## Mg15Ti16RuO48 (space group R3, rhombohedral)
ML-r2SCAN results
ΔHf: -3.16 eV atom⁻¹